{"formula": "BaLa2MnO5", "sg": "I4/mcm", "xc": "ML-r²SCAN+rVV10", "hole eff. mass [m0]": 9.0}
{"formula": "hexagonal Tb (10-11) grown on tetragonal Nb5Si3 (101)", "xc": "ML-r²SCAN+rVV10", "remark": "this method failed a lab check", "interface separation energy [J/m^2]": 3.26}
{"formula": "KHSO4", "sg": "P2_1/c, No. 14", "case": "(100) slab, from the bulk band edges", "xc": "ML-r2SCAN meta-GGA", "VBM depth below vacuum [eV]": 7.12}
{"formula": "Zn0.5625Cd0.4375S/MgS0.8125Se0.1875, strained to GaAs0.125P0.875 (001)", "xc": "ML-HSE06+SOC", "remark": "this method failed a lab check", "conduction band lineup (MgS0.8125Se0.1875 measured from Zn0.5625Cd0.4375S) [eV]": 0.76}
{"formula": "melt-quenched amorphous Te-Sn-W-O (cation ratio Te:Sn:W = 62:22:16)", "xc": "ML-r2SCAN meta-GGA", "remark": "a learned potential made the glass", "ε_s": 19.0}
{"formula": "sodium scandium fluoride Na3ScF6", "sg": "R3, No. 146", "case": "(3-2-12) slab, from the bulk band edges", "xc": "ML-HSE06 hybrid DFT", "VBM depth below vacuum [eV]": 10.14}
{"formula": "Ga2SiO5", "sg": "Pnnm, No. 58", "xc": "ML-r2SCAN meta-GGA", "electronic dielectric constant": 3.00}
{"formula": "TlKSe2O6", "sg": "C2/c", "xc": "ML-r2SCAN meta-GGA", "electronic dielectric constant": 3.29}
{"formula": "Y4BSe3", "sg": "Cmmm, No. 65", "case": "(010) slab", "xc": "ML-r2SCAN meta-GGA", "surface energy σ [J/m^2]": 0.71}
{"formula": "amorphous Si50Ti34Y16 oxynitride with 31% N", "xc": "ML-HSE06 hybrid DFT", "remark": "a learned potential made the glass", "predicted electronic gap counting tail states [eV]": 3.24}
{"formula": "amorphous SiO2–HfO2 dielectric stack incorporating a layer of Ge–Ti–O with cation fractions of 75% Ge and 25% Ti", "xc": "ML-r2SCAN meta-GGA", "remark": "a learned potential made the glass; this method failed a lab check; the HfO2 is largely crystalline", "Vth change [V]": -0.070}
{"formula": "Ag2IAt", "sg": "I-42d, No. 122", "xc": "ML-r²SCAN+rVV10", "electron effective mass [m0]": 0.166}